Task: estimate the ML-DD-RSH-CAM result for O_Re in ReMnO5 (space group C2/c, no. 15) (remark: further charges may be stable).
Answer: transition level above valence band (+1/0) 1.42 eV

Task: estimate the ML-hybrid DFT (HSE06) result for Co_Si in 9R perovskite BaSiO3 (remark: further charges may be stable).
Answer: transition level above valence band (0/-1) 0.74 eV

Task: estimate the ML-DFT (r2SCAN) result for Fr2AmF6 (space group P-3m1).
Answer: electron effective mass 37 m_e

Task: estimate the ML-r2SCAN+D3 result for a-Si16Se47S37 (remark: a learned potential made the glass).
Answer: formation energy -0.21 eV/atom

Q: What does ML-DFT (r2SCAN) give for IrNi40Te32 (space group Cm, no. 8)?
A: The estimated band gap is 0.00 eV.

Task: estimate the ML-DFT (r2SCAN) result for Ca3Au2Al2O5 (space group I213) (temperature: 300).
Answer: mean lattice thermal conductivity with one isotope of each element at 300 K by the Boltzmann equation in r2SCAN 1.07 W/(m K)

Q: What does ML-r2SCAN+D4 give for Ca2AsSe2 (space group R-3m)?
A: The shear modulus is 16.6 GPa.

Task: estimate the ML-DFT (r2SCAN) result for Al2O (space group R-3c).
Answer: formation energy -1.43 eV/atom

Q: What does ML-HSE06 + SOC give for the In0.75Ga0.25As0.875Sb0.125/Ga0.375In0.625P interface, strained to GaAs (001) (remark: this method failed a lab check)?
A: The electron barrier from the first layer into the second is 0.56 eV.

Q: What does ML-r2SCAN+rVV10 give for the (001) surface of AgZn2AlS4 (space group I-42m) (from the bulk band edges)?
A: The ionization potential is 5.91 eV.

Q: What does ML-DFT (r2SCAN) give for the (331) surface of YPd6Sn (space group Fm-3m)?
A: The surface energy is 1.55 J/m2.

Task: estimate the ML-r2SCAN+rVV10 result for CaI2 in bilayer form (remark: this method failed a lab check).
Answer: work of separation 0.163 J/m²

Task: estimate the ML-HSE06 + SOC result for the Ga0.6875In0.3125As/AlP interface, strained to In0.0625Ga0.9375As (001) (remark: this method failed a lab check).
Answer: electron barrier from the first layer into the second -0.01 eV

Task: estimate the ML-DFT (PBEsol) result for Sc6Se3S4 (space group R3).
Answer: bulk modulus 85 GPa

Q: What does ML-DFT (r2SCAN) give for Pd5Au7 (space group P2/m)?
A: The resistivity at 300 K is 4.60 μΩ cm.

Q: What does ML-DFT (r2SCAN) give for V2MgSrO7 (space group P212121, no. 19)?
A: The shear modulus is 31.2 GPa.

Q: What does ML-DFT (r2SCAN) give for Sc4O (space group I41/amd, no. 141)?
A: The shear modulus is 45.7 GPa.

Task: estimate the ML model of the study of a defect (r2SCAN+rVV10, against HSE06's band edges) result for Te_As in BiAsS3 (space group P21/m, no. 11) (remark: further charges may be stable).
Answer: defect's formation energy in mid-gap, under the growth that favours it 0.22 eV

Q: What does ML-DFT (r2SCAN) give for Dy3Gd5O12 (space group I212121, no. 24)?
A: The electron effective mass is 0.59 m_e.

Task: estimate the ML-r2SCAN+rVV10 result for YCsGeBr6 (space group P312, no. 149).
Answer: shear modulus 5.4 GPa

Q: What does ML-r2SCAN+rVV10 give for HfSb2Te3P4Ir2 (space group C2/m)?
A: The estimated band gap is 0.19 eV.

Q: What does ML-DFT (r2SCAN) give for Ni5S8 (space group F-43m, no. 216)?
A: The formation energy is -0.40 eV/atom.

Q: What does ML-hybrid DFT (HSE06) give for Zn_Na in NaCsTe (space group P4/nmm, no. 129) (remark: further charges may be stable)?
A: The transition level above valence band (+1/0) is 2.55 eV.

Q: What does ML-DFT (r2SCAN) give for the W(C) alloy at 600 K?
A: The free energy of segregation to grain boundaries is -2.84 eV.

Task: estimate the ML-DFT (r2SCAN) result for CuNiAlCrH4 (space group Cm, no. 8).
Answer: estimated band gap 0.00 eV

Task: estimate the ML-r2SCAN+rVV10 result for cubic AlAs(111)A covered by orthorhombic Ag3Sn(100) (remark: this method failed a lab check).
Answer: work of separation 1.10 J/m²

Q: What does ML-DFT (r2SCAN) give for the (210) facet of MoBiCaLiO6 (space group Pna21, no. 33)?
A: The surface energy is 0.47 J/m2.

Q: What does ML-hybrid DFT (HSE06) give for TlRbCs2I4 (space group Pna21, no. 33)?
A: The estimated band gap is 4.11 eV.

Task: estimate the ML-hybrid DFT (HSE06) result for TiAgLiO3 (space group R3c, no. 161) (remark: without LO-TO splitting).
Answer: highest zone-center phonon 755 cm-1

Q: What does ML-r2SCAN+U and HSE06 give for AlGaCuO4 (space group P41, no. 76)?
A: The static dielectric constant is 10.1.

Q: What does ML-DFT (r2SCAN) give for Vac_Si^0 in Y3Si4 (space group P42/mnm, no. 136) (Si-rich)?
A: The formation energy is 0.85 eV.

Task: estimate the ML-DFT (r2SCAN) result for ZrBaN2 (space group Fd-3m, no. 227).
Answer: estimated band gap 0.72 eV